Machine-learning estimates, not calculations

With surrogate HSE06 hybrid DFT, we obtain for a complex of a selenium atom occupying a nitrogen lattice site and a calcium atom occupying an aluminum lattice site in wurtzite aluminum nitride (No. 186) a binding energy (positive if they attract) (Ca_Al(+1) + Se_N(+1) → Ca_Al–Se_N(+2)) of 1.07 eV.
With ML-HSE06 hybrid DFT, we obtain for a complex of potassium at an interstitial site and a silicon atom occupying a hafnium lattice site in monoclinic hafnia (No. 14) (remark: shallow levels aren't counted) a transition level above valence band (0/-1) of 4.69 eV.
With ML-HSE06 hybrid DFT, we obtain for a complex of nitrogen at an interstitial site and an aluminum atom occupying a silicon lattice site in 4H-silicon carbide a binding energy (positive if they attract) (Al_Si(-1) + N_i(-1) → Al_Si–N_i(-2)) of -0.31 eV.
Calculations on a complex of a calcium atom occupying a gallium lattice site and a carbon atom occupying a gallium lattice site in hexagonal gallium nitride with ML-predicted HSE06 hybrid DFT (remark: shallow levels aren't counted) yield a transition level below conduction band (+1/0) of 2.37 eV.
Calculations on a complex of a nitrogen atom occupying an oxygen lattice site and a boron atom occupying a gallium lattice site in beta-gallium(III) oxide with estimated HSE06 hybrid DFT (remark: shallow levels aren't counted) yield a transition level above valence band (+5/+4) of 0.88 eV.